Surrogate-model predictions

ML-predicted r2SCAN+rVV10 gives bcc Li(110) on a half-Heusler TaRuSb(100) substrate (remark: this method failed a lab check: work of separation) a separation work of 1.91 J m-2.